Estimates for ideal, clean interfaces

* cubic SmRh(100) grown on orthorhombic Y4C5(100): ML-estimated r²SCAN+rVV10 work of separation 2.66 J/m^2
* rhombohedral RbLaS2(10-14) grown on orthorhombic ScAlN2(100) [wurtzite (11-20)]: ML-estimated r²SCAN+rVV10 work of separation 0.87 J/m^2
* tetragonal Ca4As2O(001) grown on cubic osmium monosilicide (100): ML-estimated r²SCAN+rVV10 work of separation 2.58 J/m^2
* W(110) on VB(111) (CrB structure): ML-estimated r²SCAN+rVV10 (remark: this method has passed no lab check, and failed one on pairs that react) work of separation 5.46 J/m^2
* tetragonal Zr2Ni(110) grown on rhombohedral RbNdSe2(10-14): ML-estimated r²SCAN+rVV10 (remark: this method failed a lab check: work of separation) work of separation 1.53 J/m^2
* cubic nickel disilicide (110) grown on monoclinic niobium diarsenide (001): ML-estimated r²SCAN+rVV10 work of separation 2.66 J/m^2
* hexagonal Al5C3N(0001) grown on orthorhombic tantalum(V) nitride (110): ML-estimated r²SCAN+rVV10 work of separation 1.63 J/m^2
* cubic ZrRu(100) grown on hexagonal Mn5Ge3(10-10): ML-estimated r²SCAN+rVV10 work of separation 3.83 J/m^2
* interface between titanium aluminide (101) and Sr-terminated strontium stannate (010): ML-estimated r²SCAN+rVV10 (remark: this method failed a lab check: a work of adhesion's change between two substrates) work of separation 1.27 J/m^2
* Fm-3m HoAs(100) on P42/mnm RuO2(110): ML-estimated r²SCAN+rVV10 work of separation 2.38 J/m^2
* tetragonal zinc germanium phosphide (101) grown on rhombohedral barium titanate (11-20): ML-estimated r²SCAN+rVV10 work of separation 0.95 J/m^2
* Im-3m W(110) on Pa-3 RuTe2(100): ML-estimated r²SCAN+rVV10 (remark: this method failed a lab check: work of separation) work of separation 2.45 J/m^2
* hexagonal osmium(0001) grown on orthorhombic ZrGeTe4(010): ML-estimated r²SCAN+rVV10 (remark: this method failed a lab check: work of separation) work of separation 1.26 J/m^2
* cubic platinum(100) grown on tetragonal Cu2HgSiTe4(001): ML-estimated r²SCAN+rVV10 (remark: this method failed a lab check: work of separation) work of separation 2.44 J/m^2
* interface between cerium(001) and calcium tungstate (001): ML-estimated r²SCAN+rVV10 (remark: this method failed a lab check: a work of adhesion's change between two substrates) work of separation 1.43 J/m^2
* trigonal Sb2Te(0001) grown on cubic aluminum antimonide (111)A: ML-estimated r²SCAN+rVV10 (remark: this method failed a lab check: work of separation) work of separation 0.62 J/m^2
* Pnma Co2Si(001) on Fm-3m LuS(100): ML-estimated r²SCAN+rVV10 work of separation 2.86 J/m^2
* hexagonal vanadium aluminum carbide (0001) grown on cubic ScPt3(111): ML-estimated r²SCAN+rVV10 work of separation 5.6 J/m^2
* P63/mmc Zn(0001) on Fm-3m Al(100): ML-estimated r²SCAN+rVV10 work of separation 1.38 J/m^2
* cubic SmRh(110) grown on cubic ceria(110): ML-estimated r²SCAN+rVV10 (remark: this method failed a lab check: work of separation) work of separation 2.24 J/m^2
* tetragonal ruthenium dioxide (110) grown on tetragonal niobium phosphide (103): ML-estimated r²SCAN+rVV10 work of separation 1.8 J/m^2
* P63/mmc Tc(0001) on Fm-3m DyH2(111): ML-estimated r²SCAN+rVV10 work of separation 2.8 J/m^2
* trigonal titanium ditelluride (0001) grown on orthorhombic BaPdS2(010): ML-estimated r²SCAN+rVV10 (remark: this method failed a lab check: work of separation) work of separation 0.42 J/m^2
* hexagonal tungsten diselenide (0001) grown on cubic rubidium chloride (100): ML-estimated r²SCAN+rVV10 work of separation 0.23 J/m^2
* P63/mmc MoTe2(0001) on F-43m ZnTe(110): ML-estimated r²SCAN+rVV10 work of separation 0.23 J/m^2
* cubic HfIr3(100) grown on cubic sodium chloride (100): ML-estimated r²SCAN+rVV10 (remark: this method failed a lab check: work of separation) work of separation 0.99 J/m^2
* cubic HoTl(100) grown on orthorhombic Sr3Sn2O7(100): ML-estimated r²SCAN+rVV10 (remark: this method failed a lab check: work of separation) work of separation 1.7 J/m^2
* cubic gold(111) grown on cubic HfMo2(110): ML-estimated r²SCAN+rVV10 work of separation 4.15 J/m^2
* cubic YMg(110) grown on tetragonal titanium hydride (112): ML-estimated r²SCAN+rVV10 work of separation 2.11 J/m^2
* tetragonal titanium aluminide (101) grown on rhombohedral sodium lutetium sulfide (0001): ML-estimated r²SCAN+rVV10 (remark: this method failed a lab check: work of separation) work of separation 0.49 J/m^2
* cubic yttrium dodecaboride (100) grown on cubic potassium fluoride (100): ML-estimated r²SCAN+rVV10 (remark: this method failed a lab check: work of separation) work of separation 0.52 J/m^2
* cubic potassium chloride (110) grown on hexagonal lithium nitride (10-10): ML-estimated r²SCAN+rVV10 work of separation 0.35 J/m^2